1. hexagonal MoC (10-10) deposited on cubic InSb (110): ML-r²SCAN+rVV10 with HSE06 band edges (remark: this method failed a lab check) n-type barrier height -0.4 eV
2. glassy Ga17Ge47Se33Te3: ML-r²SCAN+rVV10 (remark: a learned potential made the glass) tensile modulus 52 GPa
3. SrBa3Ge2 (space group Pmc21, No. 26), point defect Eu_Sr: ML-r²SCAN with HSE06 band edges (remark: further charges may be stable) acceptor ionization energy (1-/0) 0.4 eV
4. La2ZnNiO6 (space group R-3, No. 148): ML-r²SCAN+U static relative permittivity 27
5. (40-1)-oriented Pt3Mn2C4 surface (space group C2/m, No. 12): ML-DFT (r2SCAN) electron work function 4.8 eV
6. WAl (space group Pm-3m), neutral W vacancy, W-rich: ML-DFT (r2SCAN) energy of formation 0.3 eV
7. BaSrIn25Pt7 (space group Amm2, No. 38), neutral point defect V_Pt, Pt-rich: ML-DFT (r2SCAN) energy of formation 1.7 eV
8. TiSe5 (2L): ML-r²SCAN+rVV10 (remark: this method failed a lab check) separation energy per unit area 0.29 J/m^2
9. monolayer WSi2N4 on Zr(0001): ML-r²SCAN+rVV10 unrelaxed work of adhesion 0.8 J/m^2
10. hexagonal MoSe2 (0001) deposited on cubic GaAs (111)B: ML-r²SCAN+rVV10 (remark: this method failed a lab check) work of separation per unit area 0.4 J/m^2
11. CuGaRhO4 (space group Imma, No. 74): ML-DFT (r2SCAN) estimated E_g 0.1 eV
12. (103)-oriented Mn5AlB2 surface (space group Immm, No. 71): ML-DFT (r2SCAN) E_ads(O) from r2SCAN -1.6 eV
13. LaZn5 on AlGaN2 (000-1): ML-r²SCAN with HSE06 band edges (remark: this method failed a lab check) n-type barrier height 2.1 eV
14. Si1−xGex (x = 0.46875)/GaAs, (110) orientation, at the in-plane lattice constant of GaAs: ML-HSE06 + SOC (remark: this method failed a lab check) E_c(GaAs) - E_c(Si0.53125Ge0.46875) 0.2 eV
15. (111)-oriented Ba2RhH6 surface (space group Fm-3m, No. 225): ML-DFT (r2SCAN) electron work function 1.6 eV
16. a-SiO2–Y3Pt interface: ML-DFT (r2SCAN) (remark: a learned potential made the glass) unrelaxed W_sep 3.1 J/m^2
17. ScAlTiO5 (space group Pbam), V on Al's site, in the growth that favours it most: ML-r²SCAN with HSE06 band edges (remark: further charges may be stable) E_form (E_F at midgap) -0.5 eV
18. glassy BiGaOxNy (Bi:Ga = 79:21, O:N = 88:12): ML-r²SCAN with HSE06's shift (remark: a learned potential made the glass; this method failed a lab check) estimated Tauc gap 2.8 eV
19. La2O2Se (space group P-3m1, No. 164), point defect Pd_Se: ML-r²SCAN with HSE06 band edges (remark: further charges may be stable) acceptor ionization energy (1-/0) 1.9 eV
20. Mg2BiSe (space group R-3m, No. 166): ML-DFT (r2SCAN) plasma frequency 4.9 eV
21. Ag7PS6 (space group P213, No. 198), point defect Sr_Ag: ML-DD-RSH-CAM (remark: further charges may be stable) acceptor ionization energy (1-/0) 2.3 eV
22. (331)-oriented CaTi3 surface (space group Fm-3m, No. 225): ML-r²SCAN+rVV10 surface energy σ 1.0 J/m^2
23. Cs2Li3CuTe3 (space group C2/m): ML-HSE06+D3 estimated E_g 2.4 eV
24. hexagonal MoC (10-10) deposited on tetragonal AlGaAs2 (112) [zincblende (110)]: ML-r²SCAN+rVV10 with HSE06 band edges (remark: this method failed a lab check) n-type barrier height 0.5 eV